Estimated by a model fitted to DFT

* c-Si, complex of an extra, interstitial Co atom and an extra, interstitial H atom: surrogate HSE06 Fermi-level-dependent binding energy at the conduction band's bottom 1.21 eV
* cubic Y2O3, Cu on Y's site next to interstitial H: estimated HSE06 (remark: shallow levels aren't counted) distance of the 0/-1 level below the conduction band 3.47 eV
* polar orthorhombic HfO2, Na_i defect as a nearest neighbour of Si at a site normally held by O: ML-estimated HSE06 association energy for Si_O(+2) + Na_i(+1) → Si_O–Na_i(+3) 0.07 eV
* germanium, Cl_Ge-Si_Ge complex: ML-estimated HSE06 binding energy for Cl_Ge(+2) + Si_Ge(0) → Cl_Ge–Si_Ge(+2) 0.13 eV